Estimates from a network trained on simulations for real and hypothetical materials (not first-principles results).

formula  space group  case  theory  remark  result
Ag2HgSiTeO3  Cm  neutral Va_O, O-rich limit  ML-r2SCAN+rVV10  -  ΔEf 2.9 eV
a-AlZrOx (Al:Zr = 94:6)  -  -  ML-r2SCAN  a learned potential made the glass  static relative permittivity εr 9